Output of a DFT surrogate for possibly hypothetical materials

monolayer MoSi2N4 supported on Ti2CCl2; ML-r²SCAN+rVV10 with HSE06 band edges (remark: this method failed a lab check); electron barrier 1.36 eV